These calculated values have been blurred a little, so none is exact.

Method: approximate r2SCAN (VASP, on a learned potential's structure, coarse mesh); property: segregation energy normalized by the number of defects; structure: a Σ = 11 (113) boundary in molybdenum containing one C interstitial at position 1, one S interstitial at position 3 and a monovacancy at its most spacious atomic site; value: -1.04 eV.
Applied to a (31-40) GB in Ru (configuration 2) with interstitial C at site 1, approximate DFT (r2SCAN) gives the segregation energy normalized by the number of defects as about -1.18 eV.
Entry for the S-doped Cu Σ17(530) grain boundary (structure II, open substitutional site): approximate DFT (r2SCAN) segregation energy normalized by the number of defects = -1.8 eV.
Approximate r2SCAN (Ansatz, on a learned potential's structure, mesh ang: 32) segregation energy normalized by the number of defects for a (31-40) grain boundary in Ru with O in hole 1 and O in hole 2: -2.06 eV.
Approximate r2SCAN (VASP, on a learned potential's structure, cutoff ev: 450, mesh ang: 32) | a Σ5(210) grain boundary in Ir with Cl for its roomy atom | segregation energy normalized by the number of defects | -2.64 eV
Approximate DFT (r2SCAN) | a Σ11(332) grain boundary in W with B in hole 2 and O in hole 3 and Si for its roomy atom | segregation energy normalized by the number of defects | about -2.30 eV
The entry for the W Σ13(510) GB (2× supercell) with interstitial S at site 3 and substitutional S at the compressed site records the approximate DFT (r2SCAN) segregation energy normalized by the number of defects as about -2.2 eV.
Applied to a Σ5(210) Cu grain boundary with O at interstitial sites 1, 2 and 3, approximate r2SCAN (VASP, on a learned potential's structure, cutoff ev: 450, mesh ang: 32) gives the segregation energy normalized by the number of defects as about -1.33 eV.
This section concerns a (20-21) GB in Ru with O and C interstitials at sites 1 and 3, respectively, and O substituting for Ru at the expanded site, whose segregation energy normalized by the number of defects in approximate DFT (r2SCAN) is -1.47 eV.
In the approximate r2SCAN (Ansatz, on a learned potential's structure, mesh ang: 32) description of the (110) twist boundary (Σ = 3) of molybdenum with O occupying the spacious Mo site, the segregation energy normalized by the number of defects is -0.63 eV.
